Estimated by a model fitted to DFT

According to surrogate HSE06, the K interstitial immediately neighbouring a single Au atom replacing Si in 3C-SiC (F-43m) has a binding energy associated with Au_Si(0) + K_i(+1) → Au_Si–K_i(+1) of 0.5 eV. At the ML-HSE06 level, one H atom in an interstitial position adjacent to interstitial Li in monoclinic HfO2 (P21/c) (remark: shallow levels aren't counted) shows a ε(0/-2) above the valence band maximum of 5.69 eV.